# ML estimates for possibly hypothetical materials (not calculations)

glassy GeTaON (24.7 at.% Ge, 10.6 at.% Ta, 42.7 at.% O and 22 at.% N) | ML-r2SCAN meta-GGA (remark: a learned potential made the glass) | formation energy per atom: -1.8 eV per atom
glassy Se-S-Te-Si-As (32 at.% S, 13 at.% Te, 12 at.% Si and 6 at.% As, balance Se) | ML-r2SCAN+D3 (remark: a learned potential made the glass) | formation energy per atom: -0.2 eV per atom
glassy titanium silicon strontium oxide (Si/(Ti+Si+Sr) = 0.32, Sr/(Ti+Si+Sr) = 0.18) | ML-r2SCAN meta-GGA (remark: a learned potential made the glass) | formation energy per atom: -3.1 eV per atom
glassy Te-S-Ga-Si (27 at.% S, 24 at.% Ga and 13 at.% Si, balance Te) | ML-r2SCAN+D3 (remark: a learned potential made the glass) | formation energy per atom: -0.4 eV per atom
amorphous N67Mg33 oxynitride with 40% N | ML-r2SCAN meta-GGA (remark: a learned potential made the glass) | formation energy per atom: -1.8 eV per atom
glassy lanthanum silicon titanium oxide (Si/(La+Si+Ti) = 0.2, Ti/(La+Si+Ti) = 0.08) | ML-r2SCAN meta-GGA (remark: a learned potential made the glass) | formation energy per atom: -3.5 eV per atom
glassy Te-As-Si-Ge (12 at.% As, 12 at.% Si and 6 at.% Ge, balance Te) | ML-r2SCAN+D3 (remark: a learned potential made the glass) | formation energy per atom: 0.1 eV per atom
glassy silicon strontium yttrium oxide (Sr/(Si+Sr+Y) = 0.32, Y/(Si+Sr+Y) = 0.24) | ML-r2SCAN meta-GGA (remark: a learned potential made the glass) | formation energy per atom: -3.3 eV per atom
glassy S-Si-Sb (24 at.% Si and 10 at.% Sb, balance S) | ML-r2SCAN+D3 (remark: a learned potential made the glass) | formation energy per atom: -0.5 eV per atom
glassy Ge-S-Te-Ga (23 at.% S, 16 at.% Te and 5 at.% Ga, balance Ge) | ML-r2SCAN+D3 (remark: a learned potential made the glass) | formation energy per atom: -0.1 eV per atom
glassy LaYGeON (21.4 at.% La, 10.1 at.% Y, 8.9 at.% Ge, 48.9 at.% O and 10.7 at.% N) | ML-r2SCAN meta-GGA (remark: a learned potential made the glass) | formation energy per atom: -2.9 eV per atom
glassy As-S (49 at.% S, balance As) | ML-r2SCAN+D3 (remark: a learned potential made the glass) | formation energy per atom: 0.0 eV per atom
glassy SiAlON (34.3 at.% Si, 2.2 at.% Al, 47 at.% O and 16.5 at.% N) | ML-r2SCAN meta-GGA (remark: a learned potential made the glass) | formation energy per atom: -2.3 eV per atom
glassy silicon titanium strontium tantalum oxide (Si<sub>0.76</sub>Ti<sub>0.11</sub>Sr<sub>0.07</sub>Ta<sub>0.06</sub>O<sub>1.96</sub>) | ML-r2SCAN meta-GGA (remark: a learned potential made the glass) | formation energy per atom: -3.0 eV per atom
amorphous La51Al38Si11 oxide | ML-r2SCAN meta-GGA (remark: a learned potential made the glass) | formation energy per atom: -3.4 eV per atom
glassy Te-Si-Se-Ge-As (15 at.% Si, 14 at.% Se, 13 at.% Ge and 13 at.% As, balance Te) | ML-r2SCAN+D3 (remark: a learned potential made the glass) | formation energy per atom: 0.0 eV per atom
glassy AlSiTiON (19.5 at.% Al, 15.7 at.% Si, 3.1 at.% Ti, 51.9 at.% O and 9.9 at.% N) | ML-r2SCAN meta-GGA (remark: a learned potential made the glass) | formation energy per atom: -2.7 eV per atom
amorphous Sr52As32La16 oxide | ML-r2SCAN meta-GGA (remark: a learned potential made the glass) | formation energy per atom: -2.9 eV per atom
amorphous Ge41Si9Te46S4 | ML-r2SCAN+D3 (remark: a learned potential made the glass) | formation energy per atom: 0.0 eV per atom
glassy Se-Ge-Si-Sb (18 at.% Ge, 10 at.% Si and 8 at.% Sb, balance Se) | ML-r2SCAN+D3 (remark: a learned potential made the glass) | formation energy per atom: -0.2 eV per atom
amorphous Ge40Sb14Se46 | ML-r2SCAN+D3 (remark: a learned potential made the glass) | formation energy per atom: -0.1 eV per atom
amorphous Si70Sr17Al13 oxynitride with 10% N | ML-r2SCAN meta-GGA (remark: a learned potential made the glass) | formation energy per atom: -2.8 eV per atom
glassy Se-Al-As (14 at.% Al and 12 at.% As, balance Se) | ML-r2SCAN+D3 (remark: a learned potential made the glass) | formation energy per atom: -0.2 eV per atom
glassy SiYON (24.6 at.% Si, 12.7 at.% Y, 52.1 at.% O and 10.7 at.% N) | ML-r2SCAN meta-GGA (remark: a learned potential made the glass) | formation energy per atom: -2.9 eV per atom
glassy MgSiLaON (17.4 at.% Mg, 15.3 at.% Si, 9.8 at.% La, 47.2 at.% O and 10.4 at.% N) | ML-r2SCAN meta-GGA (remark: a learned potential made the glass) | formation energy per atom: -2.8 eV per atom
glassy Se-Te-Ge-Ga (24 at.% Te, 20 at.% Ge and 15 at.% Ga, balance Se) | ML-r2SCAN+D3 (remark: a learned potential made the glass) | formation energy per atom: -0.2 eV per atom
glassy lanthanum silicon oxide (Si/(La+Si) = 0.32) | ML-r2SCAN meta-GGA (remark: a learned potential made the glass) | formation energy per atom: -3.5 eV per atom
amorphous Ta49S46La5 oxynitride with 6% N | ML-r2SCAN meta-GGA (remark: a learned potential made the glass) | formation energy per atom: -2.5 eV per atom
glassy Te-Ge-Sb (23 at.% Ge and 9 at.% Sb, balance Te) | ML-r2SCAN+D3 (remark: a learned potential made the glass) | formation energy per atom: 0.1 eV per atom
amorphous Al68Ta20Si12 oxide | ML-r2SCAN meta-GGA (remark: a learned potential made the glass) | formation energy per atom: -3.1 eV per atom
amorphous Si39Sr35Y26 oxynitride with 32% N | ML-r2SCAN meta-GGA (remark: a learned potential made the glass) | formation energy per atom: -2.6 eV per atom
glassy Te-Ge-Se-Sb (31 at.% Ge, 22 at.% Se and 10 at.% Sb, balance Te) | ML-r2SCAN+D3 (remark: a learned potential made the glass) | formation energy per atom: 0.0 eV per atom